Estimated by a model fitted to DFT

estimated r2SCAN+rVV10 gives Ni₂Si(001) grown on GdTaO₄(001) (remark: this method failed a lab check: work of separation) a work of separation of 1.59 J/m².
estimated r2SCAN+rVV10 predicts that CuZn(110) on MoN(0001) (δ-MoN structure) (remark: this method has passed no lab check, and failed one on pairs that react) has a work of separation of 2.37 J/m².
estimated r2SCAN+rVV10 predicts that Sc₂C(0001) grown on V₃Si(111) has a work of separation of 3.09 J/m².
estimated r2SCAN+rVV10 gives ScRh₃(100) grown on CoSi(100) a work of separation of 4.36 J/m².
estimated r2SCAN+rVV10 gives ThN(100) grown on β-W(110) a work of separation of 3.26 J/m².
estimated r2SCAN+rVV10 predicts that I-42m Cu2CdSnTe4(001) on P4/nmm CaHBr(001) has a work of separation of 0.17 J/m².
estimated r2SCAN+rVV10 gives Pm-3m Pd3Sn(100) on Cmcm TiSi2(010) a work of separation of 4.17 J/m².
estimated r2SCAN+rVV10 gives YGe₃(010) grown on GaP(100) (remark: this method failed a lab check: work of separation) a work of separation of 2.54 J/m².
estimated r2SCAN+rVV10 predicts that Nb₃Si₂(100) grown on hexagonal BN(0001) (remark: this method failed a lab check: work of separation) has a work of separation of 0.78 J/m².
estimated r2SCAN+rVV10 predicts that Hf(0001) on YTaO4(−111) (M′-fergusonite structure) (remark: this method failed a lab check: a work of adhesion's change between two substrates) has a work of separation of 2.07 J/m².
estimated r2SCAN+rVV10 predicts that AgInSe₂(101) grown on ErNiSb(110) has a work of separation of 1.34 J/m².
estimated r2SCAN+rVV10 predicts that Ni₃Sn₄(100) grown on PtGe(001) has a work of separation of 2.5 J/m².
estimated r2SCAN+rVV10 predicts that Mo₃Ge(100) grown on Al(111) has a work of separation of 3.77 J/m².
estimated r2SCAN+rVV10 gives P43212 Cu2S(101) on I4/mmm SnF4(001) a work of separation of 0.37 J/m².
estimated r2SCAN+rVV10 gives F-43m GaP(110) on F-43m ZnSe(110) a work of separation of 1.54 J/m².
estimated r2SCAN+rVV10 gives P4/mbm V3B2(110) on I4/mmm HfH2(101) a work of separation of 3.63 J/m².
estimated r2SCAN+rVV10 gives NbPd₃(001) grown on ZrS₃(001) (remark: this method failed a lab check: work of separation) a work of separation of 2.16 J/m².
estimated r2SCAN+rVV10 predicts that Cr₃Si(110) grown on IrSb₃(110) (remark: this method failed a lab check: work of separation) has a work of separation of 4.1 J/m².
estimated r2SCAN+rVV10 gives Sr₄P₂O(001) grown on Si(100) a work of separation of 1.42 J/m².
estimated r2SCAN+rVV10 predicts that Immm V3B4(001) on Pa-3 PtAs2(100) (remark: this method failed a lab check: work of separation) has a work of separation of 3.28 J/m².
estimated r2SCAN+rVV10 gives TaO₂(110) grown on TaAs₂(101̄) a work of separation of 1.13 J/m².
estimated r2SCAN+rVV10 predicts that P63/mmc Er(0001) on Cmcm Fe3Al2Si4(001) has a work of separation of 3.88 J/m².
estimated r2SCAN+rVV10 gives Cmcm CaTi2O4(001) on Pm-3m TiTc(100) a work of separation of 2.63 J/m².
estimated r2SCAN+rVV10 gives I4/mcm Pt3Ge(112) on Pm-3m NdCd(100) a work of separation of 4.19 J/m².